According to ML-r²SCAN+rVV10, amorphous 31.2Ta₂O₅-28.8Nb₂O₅-40TiO₂ (mol%) (remark: a learned potential made the glass) has an energy of formation from the elements of -3.01 eV/atom. According to ML-hybrid DFT (HSE06), Zr₂Mn₂Ga₃Te₄Pt₂ [P6̄2m] has a predicted bandgap of 0.00 eV. At the ML-DFT (r2SCAN) level, an amorphous SiO₂/HfO₂ stack with an oxide layer whose cations are 50% bismuth and 50% gadolinium at a combined areal density of 3.6×10¹⁴ cm⁻² (remark: a learned potential made the glass; this method failed a lab check; the HfO2 is largely crystalline) shows a threshold voltage shift of -0.619 V. At the ML-DFT (r2SCAN) level, BaZr₄(PO₄)₆(010) [Cmc2₁] shows a γ_surf of 0.98 J m⁻². At the ML-DFT (r2SCAN) level, Zn₂Ga₆SnO₁₂ (zinc gallium tin oxide) [Cmc2₁] (temperature: 300) shows a κ_L (avg., isotopically pure, 300 K, r2SCAN-BTE) of 2.65 W/(m·K). According to ML-DFT (r2SCAN), a (211)-oriented surface of BaPdF₄ (barium palladium fluoride) [Fddd] has a valence band maximum below the vacuum level of 5.87 eV. According to ML-r²SCAN+rVV10, Ta₄In₄SnOs₄Ru₃ [Pm] has a predicted bandgap of 0.00 eV. According to ML-RPBE, the (111) surface of MnFeCu2TcNi [I4/mmm] has a DFT (RPBE) adsorption energy for O* of -0.63 eV. At the ML-DFT (r2SCAN) level, Y2ScAlS6 [R3] shows an optical dielectric constant of 6.51. According to ML-hybrid DFT (HSE06), Ba(N₃)₂(213̄0) [P6₃cm] (from the bulk band edges) has a valence band maximum below the vacuum level of 6.34 eV. According to ML-DFT (r2SCAN), intermetallic Hf₂IrCu₃Ga₂ [Cc] has a bulk modulus K of 162 GPa. According to ML-r²SCAN with HSE06 band edges, IrTe2 on BP(001) (remark: this method failed a lab check) has an n-type SBH of 1.18 eV. At the ML-r²SCAN with HSE06 band edges level, a native fluorine interstitial in BaSnF₆ (barium tin fluoride) [Cmme] (remark: further charges may be stable) shows an ε(1+/0) − E_v of 1.40 eV. According to ML-r²SCAN+rVV10, ML WSe₂ in contact with ZrSiS has an unrelaxed separation energy per unit area of 0.31 J m⁻². According to ML-r²SCAN+rVV10, TiWN₄H₂(010) [Pm] (from the bulk band edges) has a valence band maximum below the vacuum level of 5.28 eV. At the ML-hybrid DFT (HSE06) level, La₂Mn₈Cu₅Te₂₀ (lanthanum manganese copper telluride) [R3̄m] shows a predicted bandgap of 0.00 eV.